Task: estimate the ML-r²SCAN result for AgAl on amorphous ZrO2 with 7 O/nm² between them (remark: a learned potential made the glass; this method failed a lab check).
Answer: effective work function 3.88 eV

Task: estimate the ML-r²SCAN result for crystalline W3MoN4 on amorphous HfO2 (remark: a learned potential made the glass; this method failed a lab check).
Answer: effective work function 4.78 eV